SrCd₂SeO₆ [#148] by ML-r²SCAN -> predicted band gap 2.3 eV
K₄Ru₂OF₁₀ [#139] by ML-r²SCAN -> predicted band gap 0.7 eV
Na₂ZnCl₄ [#62] by ML-r2SCANh -> predicted band gap 6.1 eV
YTiCo₄ [#186] by ML-r²SCAN -> predicted band gap 0.0 eV